Estimated by a model fitted to DFT

crystal, method, remark, work of separation [J/m²]
ScSb(100)/InGaAs₂(001) [zincblende (100)], ML-r2SCAN+rVV10, this method failed a lab check: work of separation, 1.27
ScBO₃(10-14)/Sr₂SnS₄(010), ML-r2SCAN+rVV10, -, 0.56
Ru₅Si₃(110)/CuAlSe₂(110), ML-r2SCAN+rVV10, this method failed a lab check: work of separation, 2.22
TaNi₃(001)/Cu₃Au(100), ML-r2SCAN+rVV10, -, 3.8
Im-3m W(110) on P2/c InNbO4(110), ML-r2SCAN+rVV10, this method failed a lab check: work of separation, 1.98
FeB(210)/LaZn(100), ML-r2SCAN+rVV10, -, 2.72
MnBi(10-10)/TaSe₃(10-1), ML-r2SCAN+rVV10, -, 0.48
P4/nmm ZrS(001) on Pnnm CuSe2(010), ML-r2SCAN+rVV10, -, 0.64